Machine-learning estimates, not calculations

monoclinic ZrO2 (space group P21/c), Ti on Zr's site next to interstitial Ni / surrogate HSE06 (remark: shallow levels aren't counted) / trap level Et − Ev (2+/+) 2.24 eV
wurtzite ZnO (space group P63mc), Cd on Zn's site next to interstitial Co / ML-estimated HSE06 (remark: shallow levels aren't counted) / trap level Et − Ev (3+/2+) 0.05 eV
zircon-type hafnium silicate, K on the Hf site next to Ag on the Si site (KHf–AgSi) / estimated HSE06 (remark: shallow levels aren't counted) / trap level Et − Ev (4-/5-) 3.21 eV
β-silicon nitride, Br on the N site next to B on the Si site (BrN–BSi) / ML-estimated HSE06 (remark: shallow levels aren't counted) / trap level Et − Ev (+/-) 4.09 eV
sapphire (alumina), Mn interstitial defect next to Si on the Al site (Mn_i–Si_Al) / ML-estimated HSE06 (remark: shallow levels aren't counted) / trap level Et − Ev (2-/3-) 7.95 eV
rhombohedral lanthanum aluminate (space group R-3c), vanadium interstitial defect next to N on the O site / ML-estimated HSE06 (remark: shallow levels aren't counted) / trap level Et − Ev (7+/6+) 0.45 eV
rutile germanium dioxide (space group P4_2/mnm), Sr on the Ge site next to Be on the Ge site (SrGe–BeGe) / surrogate HSE06 (remark: shallow levels aren't counted) / trap level Et − Ev (+/0) 0.46 eV
4H-silicon carbide, N interstitial defect next to Pd on the C site (N_i–Pd_C) / ML-estimated HSE06 (remark: shallow levels aren't counted) / trap level Et − Ev (-/2-) 2.87 eV
rutile titanium dioxide, Se on the O site next to Al on the Ti site (SeO–AlTi) / surrogate HSE06 (remark: shallow levels aren't counted) / trap level Et − Ev (+/-) 1.34 eV
m-hafnium oxide, W on the Hf site next to Nb on the Hf site (WHf–NbHf) / ML-HSE06 (remark: shallow levels aren't counted) / trap level Et − Ev (+/0) 3.75 eV
bixbyite indium oxide, C interstitial defect next to Mo on the In site (C_i–Mo_In) / ML-HSE06 (remark: shallow levels aren't counted) / trap level Et − Ev (6+/5+) 0.9 eV
zinc-blende boron nitride, Si on the N site next to F on the N site (SiN–FN) / surrogate HSE06 (remark: shallow levels aren't counted) / trap level Et − Ev (2+/+) 0.64 eV
α-quartz silica (space group P3_221), Li on the Si site next to Be on the Si site (LiSi–BeSi) / estimated HSE06 (remark: shallow levels aren't counted) / trap level Et − Ev (-/2-) 3.53 eV
InGaZnO4 (IGZO) (space group P2/m), Si on the Ga site next to Re on the In site (SiGa–ReIn), ordered alloy phase / surrogate HSE06 (remark: shallow levels aren't counted) / trap level Et − Ev (5+/4+) 0.93 eV
sinoite (disilicon dinitride oxide), Si vacancy next to Ga on the O site (VSi–GaO) / surrogate HSE06 (remark: shallow levels aren't counted) / trap level Et − Ev (3+/2+) 0.98 eV
ZnTe (zinc telluride) (space group F-43m), Be interstitial defect next to Cl on the Te site (Be_i–Cl_Te) / estimated HSE06 (remark: shallow levels aren't counted) / trap level Et − Ev (3+/+) 0.75 eV
monoclinic gallium oxide, Ga interstitial next to Ge on the Ga site (Ga_i–Ge_Ga) / surrogate HSE06 (remark: shallow levels aren't counted) / trap level Et − Ev (4+/2+) 3.11 eV
C (space group Fd-3m), B on C's site next to interstitial O / surrogate HSE06 (remark: shallow levels aren't counted) / trap level Et − Ev (0/-) 1.14 eV
cuprite cuprous oxide, Co interstitial defect next to Sc on the Cu site (Co_i–Sc_Cu) / estimated HSE06 (remark: shallow levels aren't counted) / trap level Et − Ev (2+/+) 0.54 eV
fluorite ceria, Zr on the Ce site next to La on the Ce site (ZrCe–LaCe) / ML-HSE06 (remark: shallow levels aren't counted) / trap level Et − Ev (+/0) 0.76 eV
zinc-blende ZnSe (space group F-43m), Lu on Zn's site next to Re on Zn's site / ML-predicted HSE06 (remark: shallow levels aren't counted) / trap level Et − Ev (2+/+) 1.35 eV
cubic gallium arsenide, Zn on the Ga site next to Sr on the Ga site (ZnGa–SrGa) / surrogate HSE06 (remark: shallow levels aren't counted) / trap level Et − Ev (0/-) 0.27 eV
HfZrO4 (HZO) (space group Pc), Ti on the Hf site next to Ca on the Hf site (TiHf–CaHf), ordered alloy phase / ML-estimated HSE06 (remark: shallow levels aren't counted) / trap level Et − Ev (0/2-) 1.23 eV
hexagonal lanthanum oxide, W on the La site next to Ge on the La site (WLa–GeLa) / estimated HSE06 (remark: shallow levels aren't counted) / trap level Et − Ev (3+/2+) 2.92 eV
molybdenite (molybdenum disulfide) (space group P6_3/mmc), Mo vacancy next to Na on the Mo site (VMo–NaMo) / ML-HSE06 (remark: shallow levels aren't counted) / trap level Et − Ev (2-/3-) 1.17 eV
zinc-blende SiGe, Mg on the Ge site next to Au on the Si site (MgGe–AuSi), ordered alloy phase / estimated HSE06 (remark: shallow levels aren't counted) / trap level Et − Ev (0/-) 0.4 eV
α-gallium nitride, Zr on the Ga site next to Si on the N site (ZrGa–SiN) / ML-predicted HSE06 (remark: shallow levels aren't counted) / trap level Et − Ev (2+/+) 0.69 eV
2H-WS2 (space group P63/mmc), Ca on W's site next to Hf on W's site / estimated HSE06 (remark: shallow levels aren't counted) / trap level Et − Ev (0/-) 0.22 eV
wurtzite AlN (space group P63mc), Si on Al's site next to interstitial Na / estimated HSE06 (remark: shallow levels aren't counted) / trap level Et − Ev (2+/0) 4.53 eV
rutile tin dioxide (space group P4_2/mnm), C interstitial defect next to F on the O site (C_i–F_O) / surrogate HSE06 (remark: shallow levels aren't counted) / trap level Et − Ev (5+/3+) 1.3 eV
CaF2 (calcium fluoride) (space group Fm-3m), Na interstitial defect next to Ga on the Ca site (Na_i–Ga_Ca) / surrogate HSE06 (remark: shallow levels aren't counted) / trap level Et − Ev (0/2-) 8.65 eV
MgO (space group Fm-3m), Zn on Mg's site next to Zn on Mg's site / ML-predicted HSE06 (remark: shallow levels aren't counted) / trap level Et − Ev (2+/+) 0.49 eV